Approximate values from a learned model for possibly hypothetical materials.

Calculations on a neutral Be vacancy in BeTiAsP [I212121] (Be-rich) with ML-r2SCAN yield a formation energy of 2.49 eV.

With ML-r²SCAN+rVV10, we obtain for Ir(111) on LaGaO3(010) (orthorhombic perovskite structure) (remark: this method failed a lab check) a work of separation of 2.09 J/m².

Calculations on an ErPt<sub>3</sub>/3C-SiC(110) Schottky contact with ML-r²SCAN with HSE06 band edges (remark: this method failed a lab check; 4f levels left out) yield an electron barrier of 0.64 eV.

Calculations on melt-quenched amorphous Ti–Sn–Sb–Te (14 at.% Ti, 14 at.% Sn, 20 at.% Sb and 52 at.% Te) with ML-r²SCAN+rVV10 (remark: a learned potential made the glass) yield a formation energy of -0.20 eV/atom.

With ML-r²SCAN+rVV10, we obtain for Tl(0001)/fluorite-type CaF<sub>2</sub>(111) (remark: this method failed a lab check) a work of separation of 0.28 J/m².

Calculations on amorphous Al57Si24Ni19 oxide with ML-r2SCAN (remark: a learned potential made the glass) yield a static dielectric constant of 7.7.

Calculations on melt-quenched amorphous silicon tellurium oxide (Te/(Si+Te) = 0.29) with ML-r2SCAN (remark: a learned potential made the glass) yield a static dielectric constant of 6.70.

With ML-PBEsol, we obtain for the (100) surface of MgTiNiRh [F-43m] a work function of 4.09 eV.

Calculations on orthorhombic SnMnAc<sub>2</sub>O<sub>6</sub> [Amm2] with ML-HSE06 yield a predicted band gap of 2.57 eV.

Calculations on amorphous Y46Hf37Al17 oxynitride with 47% N with ML-r²SCAN+rVV10 (remark: a learned potential made the glass) yield a formation energy of -2.71 eV/atom.

Calculations on dilute-limit S incorporation in fcc Ga with ML-r2SCAN yield a heat of solution from its element of 0.56 eV.

With ML-HSE06, we obtain for amorphous Ga84Sc16 oxynitride with 22% N (remark: a learned potential made the glass) a predicted gap with tail states of 3.47 eV.

Calculations on melt-quenched amorphous Ge–Si–Te (23 at.% Ge, 15 at.% Si and 62 at.% Te) with ML-r²SCAN+D3 (remark: a learned potential made the glass) yield a formation energy of 0.05 eV/atom.

Calculations on h-BN monolayer contacted by Ru(10-11) with ML-r²SCAN+rVV10 with HSE06 band edges (remark: this method failed a lab check) yield an electron barrier of 2.41 eV.

With ML-r2SCAN, we obtain for Ba2RhPdBi4 [R3m] a resistivity at 300 K of 69 μΩ cm.

With ML-r2SCAN, we obtain for tetragonal SnNi<sub>6</sub>Zn<sub>2</sub>Zr<sub>6</sub> [I4/mmm] a predicted band gap of 0.00 eV.